{"compound": "barium yttrium oxide (BaY2O4)", "space_group": "No. 2", "method": "ML-r²SCAN", "electronic dielectric constant": 3.83}
{"compound": "RhSbO4", "space_group": "No. 5", "method": "ML-r²SCAN", "electronic dielectric constant": 6.88}
{"compound": "RaSr2Lu7Mn7P7O13", "space_group": "No. 2", "method": "ML-HSE", "electronic dielectric constant": 7.72}
{"compound": "Cr3Ga2CoBi6O18", "space_group": "P21", "method": "ML-HSE", "electronic dielectric constant": 5.62}